This document contains no calculations or measurements, only machine-learned estimates of what each named method would give. Some random noise has been added.

For Ta2C(01-11) coated with Hf(0001), with a sheet density of 4.8e14 F atoms per cm² at the boundary (remark: this method has passed no lab check, and failed one on pairs that react), ML-estimated r²SCAN+rVV10 gives the relaxed separation energy per unit area as about 2.4 J m-2.
For a system consisting of ZrC(001) coated with NiAl(110), with Zr at 7.5 atoms per nm² at the boundary (remark: not checked against measurements), the ML-estimated r2SCAN relaxed interfacial work of separation is 2.6 J m-2.
Result for the Ni<sub>i</sub>–Mn<sub>i</sub> center in hexagonal BN, ML-estimated HSE06 level, E<sub>bind</sub> for neutral pair from neutral constituents (> 0 is attractive): 1.4 eV.
Property: interfacial segregation energy (energy at the preferred interface site, taking the semiconductor interior as zero); system: Yb3Ge5 on Ge(111) with S occupying one Ge site at the interface (remark: an idealized interface); ML-estimated r2SCAN value: -2.0 eV.
The ML-estimated r²SCAN+rVV10 functional places the separation energy per unit area (after relaxation, impurity kept on the side that minimizes the energy) for the Cu(111)/MgGa2O4(001) boundary decorated with 4.3 S atoms per square nanometre (remark: this method failed a lab check: a work of adhesion's change between two substrates) at about 0.5 J m-2.
Entry for tantalum on the silicon site complexed with manganese in an interstitial position in zinc-blende Si0.5Ge0.5 (an ordered alloy): ML-estimated HSE06 binding energy (positive if they attract) (between neutral defects) = 1.68 eV.
What does ML-estimated HSE06 give for the complex binding energy (> 0 is attractive) for neutral defects of interstitial aluminum complexed with interstitial hafnium in Si-I? 1.6 eV.
Based on ML-estimated HSE06, the E_bind (isolated defects minus complex) for neutral pair from neutral constituents for interstitial Cr next to interstitial Na in diamond-cubic Ge (Fd-3m) is estimated at 0.94 eV.
Applied to an overlayer of NiAl(110) on ε-TaN-type TaN(11-20) with 10.5 atoms of H per square nanometre at the buried interface (remark: this method has passed no lab check, and failed one on pairs that react), ML-estimated r²SCAN+rVV10 gives the work of separation (relaxed, with the impurity staying on whichever surface gives the lower energy) as 0.7 J m-2.
Q: What is the ML-estimated r2SCAN work of separation (relaxed, with the impurity staying on whichever surface gives the lower energy) for RuAl(110) bonded to W-terminated WC(0001) with 4.8e14 S atoms per square centimetre in between (remark: not checked against measurements)? A: 1.3 J m-2.
